Neural-network predictions for materials that may not exist (not calculations)

* Rb2CuVBr6 [C2/m]: ML-HSE predicted band gap 1.3 eV
* SrGe2F6 [Pbcn]: ML-HSE predicted band gap 5.5 eV